Machine-learning estimates, not calculations

Compound & Space group & System & Functional & Remark & Result \\
\hline
hafnium zirconate & Pc & beryllium–yttrium defect pair (BeHf–YHf), ordered alloy structure & ML-estimated HSE06 & - & binding energy Eb (positive if bound) for Be(Hf)^-2 + Y(Hf)^-1 -> (Be(Hf)–Y(Hf))^-3 -0.05 eV \\
gallium monoarsenide & - & arsenic–cobalt defect pair (As(Ga)–Co(i)) & surrogate HSE06 & - & binding energy Eb (positive if bound) for As(Ga)^+1 + Co(i)^+1 -> (As(Ga)–Co(i))^+2 -0.25 eV \\
Sc2O3 & Ia-3 & Pd migration by the interstitial mechanism, bixbyite, charge +2 & ML-estimated r2SCAN & - & migration barrier 1.91 eV \\
aluminium nitride & - & arsenic–sulfur defect pair (AsAl–SN) & ML-predicted HSE06 & shallow levels aren't counted & (-1/+1) transition level above the valence band 4.27 eV \\